Machine-learning estimates, not calculations

Within surrogate r²SCAN+rVV10, La(001) on Nb2C(0001) (anti-CdI2 structure) (remark: this method has passed no lab check, and failed one on pairs that react) is found to have a work of separation W_sep of 2.89 J m⁻².
tetragonal tin(110) on post-perovskite CaPtO3(010) was studied in surrogate r²SCAN+rVV10 (remark: this method failed a lab check: work of separation), where its work of separation W_sep equals 2.86 J m⁻².
Within surrogate r²SCAN+rVV10, tetragonal V3B2(201) on tetragonal molybdenum disilicide (001) is found to have a work of separation W_sep of 4.03 J m⁻².
Within surrogate r²SCAN+rVV10, Pa-3 PdAs2(111) on R-3m Ca2PI(0001) (remark: this method failed a lab check: work of separation) is found to have a work of separation W_sep of 0.57 J m⁻².
cubic iron(111) on cubic LaPb3(111) was studied in surrogate r²SCAN+rVV10, where its work of separation W_sep equals 2.18 J m⁻².
P6/mmm YSi2(10-10) on Pm-3m SmRh(100) was studied in surrogate r²SCAN+rVV10, where its work of separation W_sep equals 3.96 J m⁻².
cubic niobium carbide (100) on tetragonal germanium dioxide (100) was studied in surrogate r²SCAN+rVV10 (remark: this method failed a lab check: work of separation), where its work of separation W_sep equals 1.3 J m⁻².
Within surrogate r²SCAN+rVV10, cubic TmMg(110) on hexagonal manganese bismuth (10-10) is found to have a work of separation W_sep of 1.8 J m⁻².
cubic barium zirconate (110) on monoclinic arsenic triselenide (010) was studied in surrogate r²SCAN+rVV10, where its work of separation W_sep equals 0.6 J m⁻².
Within surrogate r²SCAN+rVV10, tetragonal iron platinum (001) on B2 HoMg(100) is found to have a work of separation W_sep of 4.02 J m⁻².
Within surrogate r²SCAN+rVV10, tetragonal dititanium nitride (110) on β-ThCl4(100) (remark: this method failed a lab check: work of separation) is found to have a work of separation W_sep of 0.81 J m⁻².
cubic PmPo(100) on tantalum nitride (11-20) (P-62m) was studied in surrogate r²SCAN+rVV10, where its work of separation W_sep equals 1.79 J m⁻².
Within surrogate r²SCAN+rVV10, P4/mmm TaRu(101) on I41/amd ZrSiO4(100) (remark: this method failed a lab check: work of separation) is found to have a work of separation W_sep of 1.44 J m⁻².
Pmmn Ag3Sn(001) on I41/amd MoB(001) was studied in surrogate r²SCAN+rVV10, where its work of separation W_sep equals 2.17 J m⁻².
Within surrogate r²SCAN+rVV10, orthorhombic titanium monosilicide (001) on cubic zinc sulfide (111)A (remark: this method failed a lab check: work of separation) is found to have a work of separation W_sep of 1.4 J m⁻².
Within surrogate r²SCAN+rVV10, Fm-3m TiN(100) on P-6m2 MoP(10-10) is found to have a work of separation W_sep of 1.6 J m⁻².